Rough figures, taken from calculations and perturbed at random.

The approximate r2SCAN meta-GGA value of the ΔE<sub>m</sub> for 3D migration for Hf migration by the interstitial mechanism in Y3Al5O12 (Ia-3d, garnet, charge +2) is 2.49 eV.
For the energy at the Ga site in the second atomic layer of In<sub>0.25</sub>Ga<sub>0.75</sub>As relative to the main interface site for interfacial Be occupying Ga or In lattice sites in the In<sub>0.25</sub>Ga<sub>0.75</sub>As/GaAs(001) heterostructure (at a coverage of 1.56 × 10¹⁴ atoms cm⁻²), the approximate r2SCAN meta-GGA value is -0.03 eV.
With exchange and correlation described by approximate r2SCAN+rVV10 with HSE06 band edges, the n-type SBH for CuPd(110) on MgO(110) (rock salt structure) is 3.2 eV.
Density functional theory with approximate HSE06 hybrid DFT puts the association energy (positive means attraction) for neutral defects for the C<sub>B</sub>–Mg<sub>B</sub> complex in c-boron nitride at 5.73 eV.
For the Mg<sub>Al</sub>–Mg<sub>Al</sub> complex in rhombohedral perovskite lanthanum aluminium oxide, the E(d = 5.37 Å) − E(nearest pair) for q = -2 (lowest found) at the approximate r2SCAN meta-GGA level of theory is about -0.3 eV.
Based on approximate HSE06 hybrid DFT, the ΔE<sub>m</sub> for 3D migration for migration of the Al interstitial in In<sub>2</sub>O<sub>3</sub> (diindium trioxide) (Ia-3, No. 206, bixbyite, +3 charge state) is estimated at 1.95 eV.
Question: For migration of the B interstitial in La<sub>2</sub>O<sub>3</sub> (lanthanum sesquioxide) (P-3m1, No. 164, hexagonal, -1 charge state, unpaired electrons: 2) (remark: If the spin changes on the way, to 0 unpaired electrons, the barrier in r2SCAN could be as low as 1.32 eV; If the spin changes on the way, to 0 unpaired electrons, the barrier in HSE06 could be as low as 1.39 eV), what is the migration barrier in the (0 0 1) plane in approximate r2SCAN meta-GGA? Answer: about 1.6 eV.
Next is N on O's site next to Si on Sc's site in cubic Sc2O3 (Ia-3), where approximate PBE0 puts the transition level ε(4+/3+) measured from the VBM at about 1.72 eV.
When Sc on Hf's site next to Ta on Hf's site in monoclinic HfO2 (P21/c) is treated with approximate HSE06 hybrid DFT, the association energy (positive means attraction) for neutral defects is 4.81 eV.
Approximate r2SCAN (VASP, on a learned potential's structure, cutoff ev: 450, mesh ang: 32) E<sub>seg</sub> per defect for a Σ3(112) grain boundary in Cu with S in hole 1: -0.35 eV.
For F-43m AlSb(100) on Pbcn CaB2O4(101), we find the approximate r2SCAN+rVV10 with HSE06 band edges E<sub>c</sub>(film) - E<sub>c</sub>(substrate) to be about -2.08 eV.
In the case of a substitutional antimony dopant at the a-Ti<sub>0.50</sub>(Si,Ge)0.50-on-Si<sub>0.5</sub>Ge<sub>0.5</sub> contact (wide sample 6, atomic layer 4, Si site 1, neighbouring atoms: 1 Ge and 3 Si), the Φ<sub>Bn</sub> shift from approximate r2SCAN (VASP, relaxed, k points: 3, spin orbit: False) is -0.3 eV.
At the approximate HSE06 hybrid DFT level, the association energy (positive means attraction) for Hf<sub>Zr</sub> (q = 0) + Nb<sub>Zr</sub> (q = 0) -> (Hf<sub>Zr</sub>–Nb<sub>Zr</sub>) (q = 0) for the Hf<sub>Zr</sub>–Nb<sub>Zr</sub> complex in monoclinic zirconium(IV) oxide (P2<sub>1</sub>/c, No. 14) is 0.01 eV.
Based on approximate HSE06 + SOC, the E<sub>c</sub>(second layer) - E<sub>c</sub>(first layer) for the junction between InGaAs (56.25% In) and GaAsSb (50% Sb) on a (001) InP substrate is estimated at about 0.45 eV.
Our approximate r2SCAN meta-GGA estimate of the energy difference (P site in the 3rd atomic plane of In<sub>0.5</sub>Ga<sub>0.5</sub>P minus main interface site) for the In<sub>0.5</sub>Al<sub>0.5</sub>P/In<sub>0.5</sub>Ga<sub>0.5</sub>P(001) heterojunction with an interfacial S_P defect (at a coverage of 1.55 × 10¹⁴ atoms cm⁻²) is about 0.09 eV.
In this work, the E<sub>c</sub>(film) - E<sub>c</sub>(substrate) for C2/c ZrMo2O8(001) on R-3m Ba2NF(10-14) at the approximate r2SCAN+rVV10 with HSE06 band edges level is -1.01 eV.
